amorphous Si0.51B0.46Ta0.03O1.78
functional: ML-r²SCAN
remark: a learned potential made the glass
εs: 3.8

amorphous S-Ge (25 at.% Ge, balance S)
functional: ML-r²SCAN
remark: a learned potential made the glass
εs: 5.4

amorphous Co74Si26 oxide
functional: ML-r²SCAN
remark: a learned potential made the glass
εs: 10

amorphous Se0.5Si0.25Te0.13Sb0.12
functional: ML-r²SCAN
remark: a learned potential made the glass
εs: 10

amorphous Si66B23Zr11 oxynitride with 44% N
functional: ML-r²SCAN
remark: a learned potential made the glass
εs: 6.8

amorphous Mg66La13Hf11Si10 oxynitride with 45% N
functional: ML-r²SCAN
remark: a learned potential made the glass
εs: 15

amorphous titanium lanthanum oxynitride (La/(Ti+La) = 0.47, N/(N+O) = 0.5)
functional: ML-r²SCAN
remark: a learned potential made the glass
εs: 29

amorphous Cr oxynitride with 62% N
functional: ML-r²SCAN
remark: a learned potential made the glass
εs: 19

amorphous K58S42 oxide
functional: ML-r²SCAN
remark: a learned potential made the glass
εs: 7.1

amorphous Ti0.34Nb0.28Ta0.21Hf0.17O2.24
functional: ML-r²SCAN
remark: a learned potential made the glass
εs: 23

amorphous Se0.49As0.35Ti0.16
functional: ML-r²SCAN
remark: a learned potential made the glass
εs: 15

amorphous Co52La41Ta7 oxide
functional: ML-r²SCAN
remark: a learned potential made the glass
εs: 20

amorphous Sb51Hf31Pb18 oxide
functional: ML-r²SCAN
remark: a learned potential made the glass
εs: 16

amorphous Ta0.91Pb0.09O2.36
functional: ML-r²SCAN
remark: a learned potential made the glass
εs: 20

amorphous Mo62Mg21B17 oxide
functional: ML-r²SCAN
remark: a learned potential made the glass
εs: 10

amorphous phosphorus aluminum oxynitride (Al/(P+Al) = 0.38, N/(N+O) = 0.32)
functional: ML-r²SCAN
remark: a learned potential made the glass
εs: 6.4

amorphous silicon lanthanum yttrium oxynitride (La/(Si+La+Y) = 0.21, Y/(Si+La+Y) = 0.15, N/(N+O) = 0.39)
functional: ML-r²SCAN
remark: a learned potential made the glass
εs: 13

amorphous As56In11S33
functional: ML-r²SCAN
remark: a learned potential made the glass
εs: 15

amorphous Hf0.8Al0.12Ta0.08O1.98
functional: ML-r²SCAN
remark: a learned potential made the glass
εs: 18

amorphous Zr0.73Si0.18Sr0.09O1.91
functional: ML-r²SCAN
remark: a learned potential made the glass
εs: 18

amorphous Se0.57Ge0.36Sb0.07
functional: ML-r²SCAN
remark: a learned potential made the glass
εs: 17

amorphous Te0.6Sn0.22Zn0.18
functional: ML-r²SCAN
remark: a learned potential made the glass
εs: 30

amorphous In0.43P0.31Al0.26O1.81
functional: ML-r²SCAN
remark: a learned potential made the glass
εs: 10

amorphous S0.51Sb0.3Te0.13Ca0.06
functional: ML-r²SCAN
remark: a learned potential made the glass
εs: 24